formula; symmetry; functional; result
tetragonal Al5Ga4Cu4Ag6B; I4/m, tetragonal; ML-DFT (r2SCAN); min(E_non-FM) − E_FM -2 meV per magnetic atom
orthorhombic HfSc2CoCu2Al3; Amm2, orthorhombic; ML-DFT (r2SCAN); mean sound velocity v_m 3.3 km/s
orthorhombic TlTaWO6; Ima2, orthorhombic; ML-r²SCAN shifted to the HSE06 gap; refractive index at 589 nm 2.2
Au2MnIn; I4/mmm; ML-DFT (r2SCAN); plasmonic figure of merit −ε′/ε″ at 633 nm 0.6